ML-r2SCAN on a learned potential's paths predicts that silver diffusing interstitially in AgMg$_2$AlSe$_4$ (I-42m) (ion charge: 1, path: the easiest) has a migration barrier of 0.2 eV.